| formula | theory | remark | hole barrier from the first layer into the second [eV] |
|---|---|---|---|
| Si0.46875Ge0.53125/Si0.34375Ge0.65625 on Ge(110) | ML-HSE06 + SOC | this method failed a lab check | -0.07 |
| Hg0.4375Zn0.4375Cd0.125Te/Hg0.5Cd0.5Te on GaSb(001) | ML-HSE06 + SOC | this method failed a lab check | -0.11 |
| interface of ZnCdSe (Zn fraction 0.3125) with GaAsSb (Sb fraction 0.8125), strained to InP (001) | ML-HSE06 + SOC | this method failed a lab check | -1.48 |
| interface of Si with InGaAs (In fraction 0.5625), strained to In0.0625Al0.9375As (001) | ML-HSE06 + SOC | this method failed a lab check | -0.25 |
| interface of AlSb with Al0.6875Ga0.3125P0.125Sb0.875, strained to GaSb (001) | ML-HSE06 + SOC | this method failed a lab check | -0.08 |
| interface of AlP with GaAsP (P fraction 0.5), strained to InP (001) | ML-HSE06 + SOC | this method failed a lab check | -0.69 |
| MgS0.375Se0.625/MgS0.4375Se0.5625 on GaAs(001) | ML-HSE06 + SOC | this method failed a lab check | 0.04 |
| Al0.375Ga0.625As/In0.5Al0.5As0.4375P0.5625 on InP(001) | ML-HSE06 + SOC | this method failed a lab check | 0.40 |
| interface of AlGaAs (Al fraction 0.5625) with GaAsP (P fraction 0.125), strained to In0.25Al0.75As (001) | ML-HSE06 + SOC | this method failed a lab check | -0.32 |
| interface of GaSb with GaAsSb (Sb fraction 0.75), strained to Ge0.96875Sn0.03125 (001) | ML-HSE06 + SOC | this method failed a lab check | 0.23 |
| interface of AlAs0.0625P0.6875Sb0.25 with ZnSe, strained to InP (001) | ML-HSE06 + SOC | this method failed a lab check | 0.61 |
| interface of HgCdTe (Hg fraction 0.6875) with InAlP (In fraction 0.5), strained to CdTe (001) | ML-HSE06 + SOC | this method failed a lab check | 0.30 |
| interface of In0.25Al0.4375Ga0.3125N with AlN, strained to ZnO (0001) | ML-HSE06 + SOC | this method failed a lab check | 0.35 |
| interface of AlAsSb (Sb fraction 0.4375) with In0.875Ga0.125As0.3125P0.6875, strained to InP (001) | ML-HSE06 + SOC | this method failed a lab check | 0.21 |
| AlAs0.4375Sb0.5625/In0.25Al0.75As0.75Sb0.25 on InP(001) | ML-HSE06 + SOC | this method failed a lab check | 0.13 |
| interface of InAlAs (In fraction 0.3125) with In0.0625Al0.3125Ga0.625As0.125Sb0.875, strained to InP (001) | ML-HSE06 + SOC | this method failed a lab check | -0.98 |
| interface of InAsP (P fraction 0.3125) with ZnCdSe (Zn fraction 0.375), strained to ZnTe (001) | ML-HSE06 + SOC | this method failed a lab check | 0.64 |
| In0.4375Al0.375Ga0.1875As/Si0.03125Ge0.96875 on InP(110) | ML-HSE06 + SOC | this method failed a lab check | -0.83 |
| Cd0.3125Mg0.6875Te/Zn0.3125Cd0.6875Te on CdTe(001) | ML-HSE06 + SOC | this method failed a lab check | -0.50 |
| interface of In0.125Ga0.875As0.25Sb0.75 with In0.25Al0.75As0.5Sb0.5, strained to AlAs (001) | ML-HSE06 + SOC | this method failed a lab check | 0.59 |
| interface of InAs with Zn0.375Mg0.625Se0.375Te0.625, strained to InP (001) | ML-HSE06 + SOC | this method failed a lab check | 0.65 |
| interface of AlGaAs (Al fraction 0.8125) with InAlP (In fraction 0.3125), strained to InP (110) | ML-HSE06 + SOC | this method failed a lab check | 0.28 |
| interface of AlGaP (Al fraction 0.375) with Ge, strained to GaP (110) | ML-HSE06 + SOC | this method failed a lab check | -1.58 |
| In0.3125Ga0.6875As0.5625P0.4375/Al0.5Ga0.5As0.875P0.125 on Ge(110) | ML-HSE06 + SOC | this method failed a lab check | 0.22 |